These calculated values have been blurred a little, so none is exact.

The approximate r2SCAN (Ansatz, on a learned potential's structure, mesh ang: 32) value of the segregation energy per defect for the Cu Σ5(210) GB with C inserted into cavity 1 is about -1.03 eV.
With approximate r2SCAN (Ansatz, on a learned potential's structure, grain ang: 16, mesh ang: 40), the segregation energy per defect for a Σ3(112) grain boundary in W with Si for its tight atom is about -0.21 eV.
Our approximate r2SCAN (VASP, on a learned potential's structure, cutoff ev: 450, mesh ang: 32) estimate of the segregation energy per defect for the second configuration of the Cu Σ5(310) GB with interstitial C at site 2 is about -0.2 eV.
The approximate r2SCAN meta-GGA functional places the segregation energy per defect for Mo Σ11(113) GB + C (interstitial, site 1) at about -2.74 eV.
Property: segregation energy per defect; system: a Σ3(111) grain boundary in W with its roomy atom taken out and its tight atom taken out; approximate r2SCAN meta-GGA value: about -3.58 eV.
With approximate r2SCAN (VASP, on a learned potential's structure, cutoff ev: 450, grain ang: 10.5, mesh ang: 32, relaxed ang: 7.5, semicore: True), the segregation energy per defect for a Σ5(210) grain boundary in Mo with S for its tight atom is -2.91 eV.
Result for a Σ19(116) Ir grain boundary in its second form containing a compressed-site monovacancy, approximate r2SCAN (VASP, on a learned potential's structure, coarse mesh) level, segregation energy per defect: -1.39 eV.
Applied to Ir Σ11(113) GB + C (interstitial, site 1), approximate r2SCAN meta-GGA gives the segregation energy per defect as about -0.67 eV.
